Estimates, from a fitted model

Columns: ML-estimated formation enthalpy [eV per atom]; ML-estimated highest phonon frequency [cm⁻¹]
Ge<sub>2</sub>Ir = -0.29 228
LiMoN<sub>5</sub>Sr<sub>4</sub> = -0.92 913
LaAgO2 = -2.40 573
Nb3Zr = -0.06 211
CdCl<sub>6</sub>Cs<sub>2</sub>Pd = -1.55 326
Co2SiPt = -0.41 338
YbSb3OF10 = -2.82 701
Pd2PtAl (space group Pm-3m) = -0.70 262
CuSeO<sub>4</sub> (copper selenate) = -0.82 937
Zn<sub>0.99</sub>Mg<sub>0.01</sub>Se = -0.87 237
K3Sb2O6 = -1.85 688
Br<sub>6</sub>CuRb<sub>4</sub> = -1.60 194
GePt3 = -0.40 213
CrLa<sub>2</sub>I<sub>1.8</sub>Cl<sub>0.2</sub>O<sub>11</sub> = -1.91 960
Ga<sub>2</sub>Ho<sub>3</sub> = -0.62 191
Al<sub>2</sub>LiMg = -0.14 370
Hf<sub>2</sub>O<sub>13</sub>STe<sub>3</sub> = -2.07 1045
Ti<sub>0.2</sub>Rh<sub>0.8</sub>H<sub>1.5</sub> = -0.13 1173
BrCd = -0.80 184
TaCo = -0.23 269
CdCl<sub>6</sub>Cs<sub>4</sub> = -2.08 224
NY<sub>2</sub> (space group P4<sub>2</sub>/mnm, no. 136) = -1.30 409
Mn3C2Cl14 = -0.95 909
InCl<sub>3</sub> (indium(III) chloride) = -1.40 309